Approximate values from a learned model for real and hypothetical materials (not simulated directly).

- non-crystalline La2O3–SiO2–SrO (44.9 mol% La2O3, 29 mol% SiO2, 26.1 mol% SrO): ML-r2SCAN meta-GGA (remark: a learned potential made the glass) per-atom formation energy -3.4 eV per atom
- non-crystalline Ge29Si34Te37 (at.%): ML-r2SCAN+D3 (remark: a learned potential made the glass) per-atom formation energy 0.1 eV per atom
- non-crystalline Al2O3–La2O3–Ta2O5 (53 mol% Al2O3, 39 mol% La2O3, 8 mol% Ta2O5): ML-r2SCAN meta-GGA (remark: a learned potential made the glass) per-atom formation energy -3.4 eV per atom
- non-crystalline Ge46Si19S35 (at.%): ML-r2SCAN+D3 (remark: a learned potential made the glass) per-atom formation energy -0.2 eV per atom
- non-crystalline Sb56Te8S36 (at.%): ML-r2SCAN+D3 (remark: a learned potential made the glass) per-atom formation energy -0.1 eV per atom
- non-crystalline Ga18Ge16Si12Te19Se35 (at.%): ML-r2SCAN+D3 (remark: a learned potential made the glass) per-atom formation energy -0.3 eV per atom
- amorphous Al64As36 oxynitride with 27% N: ML-r2SCAN meta-GGA (remark: a learned potential made the glass) per-atom formation energy -2.2 eV per atom
- amorphous Al42As42Y16 oxide: ML-r2SCAN meta-GGA (remark: a learned potential made the glass) per-atom formation energy -2.7 eV per atom
- non-crystalline SiO2–Ta2O5 (83.7 mol% SiO2, 16.3 mol% Ta2O5): ML-r2SCAN meta-GGA (remark: a learned potential made the glass) per-atom formation energy -2.9 eV per atom
- amorphous As41Ge5Te46S8: ML-r2SCAN+D3 (remark: a learned potential made the glass) per-atom formation energy 0.1 eV per atom
- non-crystalline Ca13Si10Sb25S52 (at.%): ML-r2SCAN+D3 (remark: a learned potential made the glass) per-atom formation energy -0.7 eV per atom
- amorphous Te55Sb42Y3 oxynitride with 6% N: ML-r2SCAN meta-GGA (remark: a learned potential made the glass) per-atom formation energy -1.6 eV per atom